# A fitted model's guesses for real and hypothetical materials

ML-DFT-r2SCAN predicts that monoclinic Pa4As3S [P2/c] has a shear modulus G of 53 GPa. ML-r²SCAN+U gives monoclinic V2O2F3 [Cc] a shear modulus G of 62 GPa. ML-r²SCAN+rVV10 gives cubic Mg2Sn3Se7S [P2_13] a shear modulus G of 22.4 GPa. ML-r²SCAN+rVV10 predicts that triclinic C7H4O2ClF [P-1] has a shear modulus G of 6.1 GPa. ML-r²SCAN+U predicts that rhombohedral ordered Ac2Al0.5In0.5FeO6 [R-3] has a shear modulus G of 82 GPa. ML-DFT-r2SCAN predicts that BaBe2GaMoIr4 [P-3m1] has a shear modulus G of 58 GPa. ML-DFT-r2SCAN predicts that Li3SmNpSb2As [P6/mmm] has a shear modulus G of 40.9 GPa. ML-DFT-r2SCAN predicts that rhombohedral Y2Sc2CSb2 [R-3] has a shear modulus G of 45.6 GPa. ML-r²SCAN+rVV10 gives C14H17N5 [P-1] a shear modulus G of 5.2 GPa. ML-DFT-r2SCAN gives monoclinic Zr5Sc4Fe3N3 [C2/m] a shear modulus G of 72 GPa. ML-DFT-r2SCAN gives CaZn2N5 [Immm] a shear modulus G of 32.3 GPa. ML-DFT-r2SCAN gives tetragonal Ca3Ta4Co4Ag8Pd2 [P4/mbm] a shear modulus G of 42.9 GPa.